Crystal & Space group & Functional & Hole polaron mass [m_e] \\
\hline
ordered PtSe$_{0.5}$S$_{1.5}$ & C2/m, No. 12 & ML-r²SCAN+rVV10 and r²SCAN & 1.24 \\
Li4CaN2 & I41/amd & ML-DFT-r2SCAN & 8.3 \\
SrZrN$_{2}$ & R$\bar{3}$m, No. 166 & ML-DFT-r2SCAN & 0.65 \\
ZnSi$_{28}$SbAs$_{5}$ & R3m, No. 160 & ML-DFT-r2SCAN & 0.52 \\
BaCaZnP2 & Cmc21 & ML-DFT-r2SCAN & 0.51 \\
Na2GeAs2 & P21/c & ML-r²SCAN+rVV10 and r²SCAN & 0.79 \\
Pb4Sn3TiO12 & Pm & ML-DFT-r2SCAN & 1.96 \\
ordered SrZr$_{0.5}$Ti$_{0.5}$GeS$_{5}$ & P$\bar{1}$, No. 2 & ML-DFT-r2SCAN & 1.66 \\
Li$_{8}$N$_{2}$Se & I4$_{1}$md, No. 109 & ML-DFT-r2SCAN & 6.6 \\
InOCl (indium oxychloride) & Pmmn, No. 59 & ML-r²SCAN+rVV10 and r²SCAN & 5.2 \\
CuAcW$_{2}$O$_{8}$ & C2/c, No. 15 & ML-DFT-r2SCAN & 9.5 \\
SrSnN$_{2}$ & P2$_{1}$2$_{1}$2$_{1}$, No. 19 & ML-DFT-r2SCAN & 3.00 \\